Within ML-r2SCAN+rVV10 with HSE06 band edges, Pmmm KAuO2(011) on F-43m InAs(110) is found to have a VBO (KAuO2 relative to InAs) of -1.68 eV.